Estimated by a model fitted to DFT

1. C2/m Pt3Si(11-1) on P-31m Ta2N(10-10): surrogate r2SCAN+rVV10 work of separation 4.1 J/m²
2. LaSn<sub>3</sub> (110)/Pd<sub>3</sub>B (001): surrogate r2SCAN+rVV10 work of separation 2.3 J/m²
3. Nb<sub>2</sub>GaC (10-10)/MgAu (110): surrogate r2SCAN+rVV10 work of separation 1.9 J/m²
4. Pt (110)/Pd<sub>2</sub>B (110): surrogate r2SCAN+rVV10 work of separation 3.4 J/m²
5. NdSe (100)/PrCd (100): surrogate r2SCAN+rVV10 work of separation 1.4 J/m²
6. V<sub>2</sub>C (010)/TiRe (111): surrogate r2SCAN+rVV10 work of separation 5.9 J/m²
7. HgIn (01-12)/ZrS (001): surrogate r2SCAN+rVV10 work of separation 0.7 J/m²
8. GaSb (100)/Sr<sub>2</sub>TiO<sub>4</sub> (001): surrogate r2SCAN+rVV10 work of separation 0.8 J/m²